## V$_4$W$_4$N in #139
ML-r2SCAN results
universal anisotropy index (5G_V/G$_R$ + K$_V$/K$_R$ − 6): 0.240

## Sc$_3$Ni$_4$Si$_4$ in #1
ML-r2SCAN results
elastic constant C$_{12}$: 96 GPa

## Ba$_8$Na$_3$Ge$_2$Pt$_6$ in #216
ML-r2SCAN results
ε$_2$^inter(1 eV): 17.9

## AgGa$_2$O$_2$(PO$_4$) in #10
ML-r²SCAN+rVV10 results
atomic volume: 12.2 Å3/atom

## C10H6CoN6NaO8 in P-1
ML-r²SCAN+rVV10 results
hydrostatic pressure coefficient of the energy gap: -6 meV/GPa

## Mn4CuNi36Ag7 in Fmmm
ML-r2SCAN results
spin polarisation of the current: 72 %

## H$_3$C$_3$N$_4$F$_3$ in #148
ML-r²SCAN+rVV10 results
spacing of the two lowest CBs: 0.03 eV

## C6H6N4NiS2 in P212121, at 300 K
ML-r2SCAN results
lattice thermal conductivity κ$_l$ in the c direction: 1.23 W/m·K